formula; theory; remark; separation energy per unit area [J m-2]
bilayer of GeCr2Se4; ML-r2SCAN+rVV10; this method failed a lab check; 0.36
bilayer ZrBr3; ML-r2SCAN+rVV10; this method failed a lab check; 0.21
bilayer of AlTe; ML-r2SCAN+rVV10; this method failed a lab check; 0.21
bilayer SbPtTe5; ML-r2SCAN+rVV10; this method failed a lab check; 0.47